Estimates, from a fitted model

Columns: ML-estimated formation enthalpy [eV/atom]; ML-estimated melting point [K]; ML-estimated highest phonon frequency [cm⁻¹]; ML-estimated Debye temperature [kelvin]; ML-estimated incompressibility [GPa]
MgGeTe2: -0.57 1068 229 220 37
CsAg9Se5 [R-3c]: -0.28 1083 203 150 48
Ga4CO4: -1.72 1675 878 450 110
Au51C14: 0.47 1024 533 160 130
B3Pd2: -0.17 1563 829 440 220
Ce4Os: -0.21 996 185 150 40
NiC3: 0.36 1438 1530 690 160
TlO: -0.78 970 445 160 59
ReNBr4: -0.25 474 902 120 12
V2CoH2SeO10: -1.61 882 1856 410 57
cadmium orthovanadate: -1.99 1424 878 350 100
Li0.7In1.3: -0.24 667 253 200 39
Au7Se4: 0.01 881 261 90 42
Na0.7Co0.99Cu0.01O2: -1.46 1323 704 400 90
SrCrW2O10: -2.28 1156 1063 300 54
CuPt5: -0.03 1619 205 270 260
Ho4CdIn: -0.40 1345 161 200 56
CaSnHF3: -2.55 695 1223 260 36
NiAg2SnS4: -0.36 984 364 210 52
W2S3: -0.73 1686 429 310 120
AgGa5Te8: -0.42 1077 230 200 35
LuZn4: -0.34 1165 232 300 80
SrEr2Cl8: -2.64 906 277 210 31
AgBCl4: -0.97 393 796 150 15
selenium monoxide: -0.55 496 676 190 19
SrNb2V: 0.14 1366 283 200 68
YbTi: -0.01 1239 180 190 45
Mn(NH3)2Cl2: -0.73 567 2642 310 23
Yb0.5Y4.5Ru2 [C2/c, no. 15]: -0.30 1236 205 220 64
Y0.96Gd0.04ClO: -3.52 1760 506 370 90
ZrC2 [P63/mmc, no. 194]: -0.48 2667 1121 630 190
RbSe2: -0.74 714 263 140 14